compound, symmetry, method, total (electronic + ionic) dielectric constant
Li2CdGeS4, #160, ML-r2SCANh, 8.5
Nb4Rh5Bi5, #34, ML-r2SCANh, 29.4